Surrogate-model predictions

surrogate HSE06 run on C, +1 state of Mo(i), diamond-cubic finished: migration barrier = 2.77 eV
estimated r2SCAN run on YOF, +3 state of interstitial P, rhombohedral finished: diffusion barrier = 1.57 eV